Surrogate-model predictions

SrMg$_{2}$Sb$_{2}$(0001)/ZnSe(110) interface by ML-predicted r2SCAN+rVV10 => work of interfacial separation 0.65 J m⁻²
TaN(11-20) (P-6m2)/CoAl(110) interface by ML-predicted r2SCAN+rVV10 => work of interfacial separation 3.55 J m⁻²
Pnma HfSi(110) on P-43m Cu3TaS4(100) by ML-predicted r2SCAN+rVV10 (remark: this method failed a lab check: work of separation) => work of interfacial separation 1.37 J m⁻²
PtSi(101)/BaBr$_{2}$(001) interface by ML-predicted r2SCAN+rVV10 (remark: this method failed a lab check: work of separation) => work of interfacial separation 0.58 J m⁻²
Be(0001) on PtSi(210) (MnP structure) by ML-predicted r2SCAN+rVV10 (remark: this method has passed no lab check, and failed one on pairs that react) => work of separation (WoS) 2.15 J m⁻²
Fm-3m LiF(100) on I-4 Cu2ZnGeTe4(001) by ML-predicted r2SCAN+rVV10 => work of interfacial separation 0.25 J m⁻²
F-43m InSb(111)A on R-3m RbDyO2(0001) by ML-predicted r2SCAN+rVV10 => work of interfacial separation 0.32 J m⁻²
HfRu(110)/HfW$_{2}$(110) interface by ML-predicted r2SCAN+rVV10 => work of interfacial separation 4.84 J m⁻²
Fm-3m NbN(100) on Pm-3m TmIn3(100) by ML-predicted r2SCAN+rVV10 => work of interfacial separation 2.22 J m⁻²
Cmcm TaB(010) on I4/mcm W5Si3(101) by ML-predicted r2SCAN+rVV10 => work of interfacial separation 5.89 J m⁻²
GaP(110)/Na$_{4}$OI$_{2}$(001) interface by ML-predicted r2SCAN+rVV10 => work of interfacial separation 0.22 J m⁻²
V(100)/NiSi$_{3}$P$_{4}$(100) interface by ML-predicted r2SCAN+rVV10 (remark: this method failed a lab check: work of separation) => work of interfacial separation 3.97 J m⁻²
P6/mmm TaB2(10-12) on Fm-3m YP(100) by ML-predicted r2SCAN+rVV10 => work of interfacial separation 2.01 J m⁻²
I41/amd Mo2N(001) on I-4 Ni3P(110) by ML-predicted r2SCAN+rVV10 => work of interfacial separation 3.34 J m⁻²
Mo$_{2}$C(010)/Ta$_{4}$AlC$_{3}$(0001) interface by ML-predicted r2SCAN+rVV10 => work of interfacial separation 5.02 J m⁻²
Zr$_{5}$Te$_{6}$(11-20)/PtTe$_{2}$(0001) interface by ML-predicted r2SCAN+rVV10 => work of interfacial separation 0.88 J m⁻²
TiAl(101)/BaNb$_{4}$O$_{6}$(001) interface by ML-predicted r2SCAN+rVV10 => work of interfacial separation 1.9 J m⁻²
TiSi(001)/Ta$_{2}$O$_{5}$(110) interface by ML-predicted r2SCAN+rVV10 (remark: this method failed a lab check: work of separation) => work of interfacial separation 1.54 J m⁻²
I4/mcm Ir3Si(110) on R3c Ag3AsSe3(11-20) by ML-predicted r2SCAN+rVV10 (remark: this method failed a lab check: work of separation) => work of interfacial separation 2.31 J m⁻²
Pt$_{3}$Si(10-1)/bcc W(110) interface by ML-predicted r2SCAN+rVV10 => work of interfacial separation 4.55 J m⁻²
Ta(100)/LaSb(100) interface by ML-predicted r2SCAN+rVV10 => work of interfacial separation 2.49 J m⁻²
TaIrTe$_{4}$(001)/Nb$_{4}$AlC$_{3}$(0001) interface by ML-predicted r2SCAN+rVV10 => work of interfacial separation 1.68 J m⁻²
IrO$_{2}$(100)/Cu$_{3}$Al(100) interface by ML-predicted r2SCAN+rVV10 => work of interfacial separation 3.26 J m⁻²
NdCd(110)/BaCO$_{3}$(001) interface by ML-predicted r2SCAN+rVV10 (remark: this method failed a lab check: work of separation) => work of interfacial separation 0.89 J m⁻²